Estimates, from a fitted model

The ML-estimated ionisation potential shown by KNa2P (space group No. 225) is 1.74 eV.

The ML-estimated ionisation potential shown by CuI2 is 5.43 eV.